trigonal ZrTi7V7BiO24 [P-3m1] | ML-r2SCAN+U | predicted Eg: 0.7 eV
YRh2Ga [R-3m] | ML-r²SCAN | predicted Eg: 0.0 eV
monoclinic Sr6Mg23TiIn2Au4 [P21] | ML-r²SCAN | predicted Eg: 0.0 eV
orthorhombic MgAu2Zn3 [Immm] | ML-r²SCAN | predicted Eg: 0.0 eV
Pb2MnReO6 [C2/m] | ML-r2SCAN+U | predicted Eg: 0.0 eV
trigonal Rb7ScNb4Br20Cl4 [P3m1] | ML-r2SCAN+rVV10 | predicted Eg: 0.5 eV
Mg2Ru12Ni7 [P-3m1] | ML-r²SCAN | predicted Eg: 0.0 eV
orthorhombic Ba6TeSe4 [Cmcm] | ML-r2SCAN+rVV10 | predicted Eg: 0.0 eV
monoclinic SiGeSbTe5 [Pm] | ML-r²SCAN | predicted Eg: 0.0 eV
AgBa2O(PO4) [I4/mcm] | ML-r²SCAN | predicted Eg: 2.0 eV
monoclinic AlIn15Se16 [Cm] | ML-r2SCAN+D4 | predicted Eg: 1.0 eV
orthorhombic HgSnBi2 [Pmmn] | ML-GGA-PBEsol | predicted Eg: 0.0 eV
cubic BaReO3 [Pm-3m] | ML-r²SCAN | predicted Eg: 1.1 eV
trigonal Ba2LaTi3O9 [P-3c1] | ML-r²SCAN | predicted Eg: 0.0 eV
trigonal KNaPH [P3m1] | ML-r2SCAN+rVV10 | predicted Eg: 1.6 eV
trigonal Nb10Ge7 [P-31m] | ML-r²SCAN | predicted Eg: 0.0 eV